A neutral Se vacancy in Sc₂PSe (#166) (Se-rich) was studied in ML-DFT-r2SCAN, where its E_form equals 4.3 eV.
amorphous Ta₀.₇₆Y₀.₂₄O₂.₂₆ was studied in ML-r²SCAN+rVV10 (remark: a learned potential made the glass), where its formation energy equals -3.2 eV/atom.